Machine-learning estimates, not calculations

According to estimated HSE06, interstitial F as a nearest neighbour of an interstitial K atom in 4H-SiC (space group P63mc) has a fixed-charge binding energy (q = +2) of 0.12 eV.
According to ML-predicted HSE06, a Cu interstitial beside an O vacancy in alpha-Al2O3 (space group R-3c) has a binding energy (attraction positive) for v_O(-2) + Cu_i(-1) → v_O–Cu_i(-3) of 2.46 eV.
According to ML-HSE06, Ca on the C site next to F at a C site in C (space group Fd-3m) has a charge-neutral pair binding energy of 6.87 eV.
According to surrogate HSE06, the Be_Hf-F_i complex in monoclinic HfO2 (space group P21/c) has a binding energy for all-neutral constituents of 0.81 eV.
According to estimated HSE06, the first-neighbour pair formed by an empty B lattice site and N at a site normally held by B in hexagonal BN has a binding energy (positive if they attract) (N_B(0) + v_B(-2) → N_B–v_B(-2)) of 1.52 eV.
According to ML-estimated HSE06, the first-neighbour pair formed by Sr substituting for Ga and substitutional Ni on the Ga site in zinc-blende GaP (space group F-43m) has a binding energy (positive if they attract) (between neutral defects) of 0.48 eV.
According to surrogate HSE06, magnesium substituting for indium paired with tantalum on the indium site in bixbyite In2O3 has a binding energy (positive if they attract) (Mg_In(0) + Ta_In(+2) → Mg_In–Ta_In(+2)) of 0.28 eV.
According to ML-predicted HSE06, a complex of substitutional B on the Zr site and Ge on the Zr sublattice at nearest-neighbour separation in baddeleyite (ZrO2) has a binding energy (attraction positive) for B_Zr(+1) + Ge_Zr(+1) → B_Zr–Ge_Zr(+2) of 0.73 eV.
According to ML-estimated HSE06, substitutional Sn on the Al site directly beside Ca at a site normally held by Al in zinc-blende AlAs has a binding energy associated with Ca_Al(0) + Sn_Al(+1) → Ca_Al–Sn_Al(+1) of 0.13 eV.
According to ML-predicted HSE06, Ag on Si's site next to Sn on Si's site in silicon has a complex binding energy, Ag_Si(+1) + Sn_Si(0) → Ag_Si–Sn_Si(+1) of 0.34 eV.
At the ML-HSE06 level, Ge on Si's site next to Zr on Si's site in β-Si3N4 (space group P63/m) shows an energy lowering upon pairing, Ge_Si(-2) + Zr_Si(0) → Ge_Si–Zr_Si(-2) of 0.65 eV.
According to estimated HSE06, F on the O sublattice immediately neighbouring a single C interstitial in α-quartz SiO2 (space group P3221) has a binding energy (attraction positive) for F_O(-1) + C_i(0) → F_O–C_i(-1) of 4.02 eV.